{"compound": "monoclinic thulium tantalate", "space_group": "#15", "method": "ML-r²SCAN", "remark": "4f levels left out", "predicted V(∂E_g^dir/∂V) [eV]": 0.47}
{"compound": "trigonal bismuth magnesium titanate", "space_group": "#164", "system": "at 300 K", "method": "ML-r²SCAN", "median group velocity of heat-carrying phonons [km s⁻¹]": 2.48}
{"compound": "orthorhombic Ca3 In4 V1", "space_group": "#63", "method": "ML-r²SCAN", "E_coh (SOC) [eV per atom]": 2.91}
{"compound": "monoclinic Cr2 Cu3 H2 O10", "space_group": "#14", "method": "ML-r²SCAN", "C66 [GPa]": 29.1}
{"compound": "rhombohedral Bi3 P1 S4 Y8", "space_group": "#166", "method": "ML-r²SCAN", "mean imaginary dielectric constant ε₂ due to interband transitions at wavelengths of 800 to 2500 nm": 11.9}
{"compound": "K4YUGeO8", "space_group": "R32", "method": "ML-r²SCAN", "bulk modulus −V(∂P/∂V) [GPa]": 77}
{"compound": "Cr6IrO12", "space_group": "R-3", "method": "ML-r²SCANh", "maximum local magnetic moment [μ_B]": 2.27}
{"compound": "HfWPt", "space_group": "P4/nmm", "method": "ML-r²SCAN", "interband ε_2 at 1.25 eV": 19.0}